Rough figures, taken from calculations and perturbed at random

ferroelectric orthorhombic HfO2, complex of C in place of one O atom and La replacing a Hf atom by approximate HSE06 -> -1/-2 transition level relative to the CBM (downward) 2.48 eV